Approximate values from a learned model for materials that may not exist (not calculations)

| Formula | Method | Remark | Result |
|---|---|---|---|
| Fm-3m Na2Te(111) on Fm-3m CaF2(110) | ML-r2SCAN+rVV10 with HSE06 band edges | - | valence band lineup (Na₂Te measured from CaF₂) 4.99 eV |
| SrF₂(110)/rhombohedral Al₂O₃(0001) heterojunction | ML-r2SCAN+rVV10 with HSE06 band edges | - | valence band lineup (SrF₂ measured from Al₂O₃) -2.15 eV |
| LiRhO₂(0001)/Ca₃SiO(110) heterojunction | ML-r2SCAN+rVV10 with HSE06 band edges | - | valence band lineup (LiRhO₂ measured from Ca₃SiO) -3.00 eV |
| NaNO₃(101̄1)/InS(010) heterojunction | ML-r2SCAN+rVV10 with HSE06 band edges | - | valence band lineup (NaNO₃ measured from InS) -2.24 eV |
| cubic GaN(110)/TmOI(001) heterojunction | ML-r2SCAN+rVV10 with HSE06 band edges | 4f levels left out | valence band lineup (GaN measured from TmOI) 0.42 eV |
| NaI(100)/SnO₂(110) heterojunction | ML-r2SCAN+rVV10 with HSE06 band edges | - | valence band lineup (NaI measured from SnO₂) 1.76 eV |
| Fm-3m KCl(100) on Fm-3m PbS(110) | ML-r2SCAN+rVV10 with HSE06 band edges | - | valence band lineup (KCl measured from PbS) -3.20 eV |
| BP(100)/GaAs(100) heterojunction, fit 2 | ML-r2SCAN+rVV10 with HSE06 band edges | - | valence band lineup (BP measured from GaAs) -0.10 eV |
| HoN(100)/K₂PdCl₄(111) heterojunction | ML-r2SCAN+rVV10 with HSE06 band edges | 4f levels left out | valence band lineup (HoN measured from K₂PdCl₄) 2.25 eV |
| P-6m2 InSe(0001) on P4/nmm NdSF(001), fit 2 | ML-r2SCAN+rVV10 with HSE06 band edges | 4f levels left out | valence band lineup (InSe measured from NdSF) 1.27 eV |
| Ar(100)/NiSi₃P₄(102) heterojunction | ML-r2SCAN+rVV10 with HSE06 band edges | - | valence band lineup (Ar measured from NiSi₃P₄) -5.65 eV |
| I41/a BaWO4(001) on I41/a SrAu2O4(100) | ML-r2SCAN+rVV10 with HSE06 band edges | - | valence band lineup (BaWO₄ measured from SrAu₂O₄) -1.48 eV |
| KBiS₂(101̄4)/AgGaS₂(101) heterojunction | ML-r2SCAN+rVV10 with HSE06 band edges | - | valence band lineup (KBiS₂ measured from AgGaS₂) -0.26 eV |
| Pnma LaBO3(011) on Cmcm La3TaO7(110), fit 2 | ML-r2SCAN+rVV10 with HSE06 band edges | - | valence band lineup (LaBO₃ measured from La₃TaO₇) -0.96 eV |
| HgCdTe₂(112) [zincblende (110)]/monoclinic Ga₂O₃(100) heterojunction, fit 2 | ML-r2SCAN+rVV10 with HSE06 band edges | - | valence band lineup (HgCdTe₂ measured from Ga₂O₃) 2.86 eV |
| R-3m NaYS2(10-14) on R-3m Sb2Te3(0001) | ML-r2SCAN+rVV10 with HSE06 band edges | - | valence band lineup (NaYS₂ measured from Sb₂Te₃) -1.00 eV |
| Ba₂OTe(001)/BaTe₂(101) heterojunction | ML-r2SCAN+rVV10 with HSE06 band edges | - | valence band lineup (Ba₂OTe measured from BaTe₂) -0.75 eV |
| I-4 ZnIn2Se4(100) on Cmcm MgTi2O5(001) | ML-r2SCAN+rVV10 with HSE06 band edges | - | valence band lineup (ZnIn₂Se₄ measured from MgTi₂O₅) 0.17 eV |
| P63/mmc BN(0001) on P63/m Ba4Ta2O9(10-10) | ML-r2SCAN+rVV10 with HSE06 band edges | - | valence band lineup (BN measured from Ba₄Ta₂O₉) -1.60 eV |
| BaZrO₃(100)/LiTaO₃(112̄0) heterojunction | ML-r2SCAN+rVV10 with HSE06 band edges | - | valence band lineup (BaZrO₃ measured from LiTaO₃) 0.98 eV |
| Ia-3 In2O3(110) on C2/c CaAl4O7(11-1) | ML-r2SCAN+rVV10 with HSE06 band edges | - | valence band lineup (In₂O₃ measured from CaAl₄O₇) -0.19 eV |
| Ibam Na3AgO2(110) on I-42d CuInS2(101) | ML-r2SCAN+rVV10 with HSE06 band edges | - | valence band lineup (Na₃AgO₂ measured from CuInS₂) -0.23 eV |
| ZnIn₂Se₄(100)/WSe₂(0001) heterojunction | ML-r2SCAN+rVV10 with HSE06 band edges | - | valence band lineup (ZnIn₂Se₄ measured from WSe₂) -1.68 eV |
| P63/mmc BaAgSb(10-12) on R-3m CuInO2(01-12) | ML-r2SCAN+rVV10 with HSE06 band edges | - | valence band lineup (BaAgSb measured from CuInO₂) 1.76 eV |
| P63/mmc BN(0001) on Fd-3m Si(100), fit 2 | ML-r2SCAN+rVV10 with HSE06 band edges | - | valence band lineup (BN measured from Si) -1.92 eV |
| CsCl(100)/Bi₂TeO₆(010) heterojunction | ML-r2SCAN+rVV10 with HSE06 band edges | - | valence band lineup (CsCl measured from Bi₂TeO₆) -0.50 eV |
| Bi₂MgO₆(110)/Ca₂PI(101̄4) heterojunction | ML-r2SCAN+rVV10 with HSE06 band edges | - | valence band lineup (Bi₂MgO₆ measured from Ca₂PI) -1.50 eV |
| P-3m1 CaMg2As2(0001) on P-421m BaSe3(001) | ML-r2SCAN+rVV10 with HSE06 band edges | - | valence band lineup (CaMg₂As₂ measured from BaSe₃) 1.38 eV |
| Fm-3m Na2Te(111) on P21/m V2O5(001) | ML-r2SCAN+rVV10 with HSE06 band edges | - | valence band lineup (Na₂Te measured from V₂O₅) 2.24 eV |
| HfS₃(001)/SnO(001) heterojunction | ML-r2SCAN+rVV10 with HSE06 band edges | - | valence band lineup (HfS₃ measured from SnO) -1.80 eV |
| Li₃As(101̄0)/SiSe₂(010) heterojunction | ML-r2SCAN+rVV10 with HSE06 band edges | - | valence band lineup (Li₃As measured from SiSe₂) 2.40 eV |
| cubic CdS(111)A/Ag₂GeS₃(110) heterojunction | ML-r2SCAN+rVV10 with HSE06 band edges | - | valence band lineup (CdS measured from Ag₂GeS₃) -0.54 eV |